These calculated values have been blurred a little, so none is exact.

Approximate HSE06 + spin-orbit coupling puts the electron barrier from the first layer into the second for the AlAs0.5625P0.4375/In0.25Al0.75As0.25P0.75 heterojunction on GaAs(001) at about 0.08 eV.
Property: hole barrier from the lower sheet into the upper; system: HfSe2/MoSi2N4 bilayer (remark: this method failed a lab check: barrier for holes); approximate r2SCAN+rVV10 with HSE06 band edges value: -0.4 eV.
Density functional theory with approximate HSE06 puts the binding energy (positive if they attract) (Ca_Ga(0) + Ca_Ga(+1) → Ca_Ga–Ca_Ga(+1)) for Ca on Ga's site next to Ca on Ga's site in wurtzite GaN (P63mc) (remark: the host may rearrange around Ca_Ga–Ca_Ga(+1)) at about 0.73 eV.
With exchange and correlation described by approximate r2SCAN, the migration barrier (along [0 1 0]) for He migration by the interstitial mechanism in Ga2O3 (C2/m, β-phase, charge 0) is 0.9 eV.
For the unrelaxed work of separation of ML Bi2Te3 contacted by Al (100), approximate r2SCAN+rVV10 yields 0.5 J/m².
According to approximate r2SCAN, the top of the highest hop in which the guest moves for vacancy-mediated Al diffusion on the Zn sublattice in wurtzite ZnO (P63mc, singly negative) equals 1.90 eV.
We report the approximate r2SCAN shift of the band offsets (Si less Si0.75Ge0.25) for the Si/Si0.75Ge0.25(001) heterostructure with C replacing an interfacial Ge or Si atom (1.66 × 10¹⁴ atoms per square centimeter) (remark: the alloy is an ordered stand-in) as about 0.0 eV.
The approximate r2SCAN (Ansatz, relaxing) segregation energy per defect for the Σ11(113) boundary of rhodium with P solute in interstice 1 is -1.1 eV.
In this work, the electron barrier for Ru(0001) on LaInO3(010) (orthorhombic perovskite structure) at the approximate r2SCAN+rVV10 with HSE06 band edges level is 2.25 eV.
For AlOCl on PdS2, we find the approximate r2SCAN+rVV10 with HSE06 band edges electron barrier from the lower sheet into the upper to be about 2.72 eV.
In the case of ML BiOCl contacted by Ga (010), the unrelaxed work of separation from approximate r2SCAN+rVV10 is 0.08 J/m².
In this work, the solute-vacancy binding energy (positive if they attract) for Sn migration by the vacancy mechanism in Ir (Fm-3m, fcc, on Ir's site, paired with a vacancy of Ir) at the approximate r2SCAN level is 0.4 eV.
